# Predictions of a model fitted to DFT for possibly hypothetical materials (not first-principles results)

We ran ML-HSE06 hybrid DFT on Ag$_{\mathrm{i}}$ in YHoAg$_{2}$S$_{4}$ [Cc, monoclinic] (remark: further charges may be stable; 4f levels left out) and found that its ε(0/1-) − E$_{v}$ is 2.20 eV.

We ran ML-r2SCAN meta-GGA on Zn$_{3}$ZrO$_{5}$ [Pmma, orthorhombic] and found that its ΔE$_{f}$ is -2.24 eV/atom.

We ran ML-HSE06 + SOC on the junction between InP and AlSb, coherently strained to (001)-oriented GaSb (remark: this method failed a lab check) and found that its VBO (InP relative to AlSb) is -0.45 eV.

We ran an ML model of a dielectric-dependent hybrid + SOC on LaAl0.75Sc0.25O3/BiAl0.25Sc0.75O3 on BaTi0.5Ge0.5O3(001) (remark: this method failed a lab check) and found that its VBO (LaAl$_{0.75}$Sc$_{0.25}$O$_{3}$ relative to BiAl$_{0.25}$Sc$_{0.75}$O$_{3}$) is -0.95 eV.

When Ag$_{2}$SrF$_{6}$ [P2$_{1}$/c, monoclinic] is calculated with ML-r2SCAN meta-GGA, the bulk modulus K is 47.0 GPa.

When GeAu$_{2}$F$_{12}$ [Pbcn, orthorhombic] is calculated with ML-HSE06 hybrid DFT, the electronic part of the relative permittivity (ε$_{el}$) is 2.54.

We ran ML-r2SCAN+rVV10 on (ZnO)$_{0.547}$(WO$_{3}$)$_{0.302}$(Ga$_{2}$O$_{3}$)$_{0.117}$(SiO$_{2}$)$_{0.034}$ glass (remark: a learned potential made the glass) and found that its per-atom formation energy is -1.97 eV/atom.

When a GdInO$_{3}$(10-10)/CdZnTe$_{2}$(001) [zincblende (100)] junction is calculated with ML-r2SCAN+rVV10 with HSE06 band edges (remark: 4f levels left out), the VBO (GdInO$_{3}$ relative to CdZnTe$_{2}$) is -2.30 eV.